Compound & Case & Functional & Remark & Transition level above valence band (0/-1) [eV] \\
\hline
beta-Ca$_3$Al$_2$N$_4$ & calcium-site lithium (LiCa) & ML-DD-RSH-CAM & further charges may be stable & 0.7 \\